Approximate values from a learned model

ML-r2SCAN meta-GGA run on hafnium niobium nitride (Hf13Nb3N16) (P-6m2) finished: bulk modulus = 280 GPa